Estimated by a model fitted to DFT

Formula, Functional, Remark, Ideal work of separation [J/m^2]
interface between Pd (001) and ZnF2 (110), surrogate r²SCAN+rVV10, this method failed a lab check: a work of adhesion's change between two substrates, 0.75
Cu (110) [Fm-3m]/SrPd2 (100) [Fd-3m], surrogate r²SCAN+rVV10, -, 2.43
ZrH2 (101) [I4/mmm]/CuAl2 (101) [I4/mcm], surrogate r²SCAN+rVV10, -, 2.09
NbN (100) [Fm-3m]/Ir (110) [Fm-3m], surrogate r²SCAN+rVV10, -, 3.89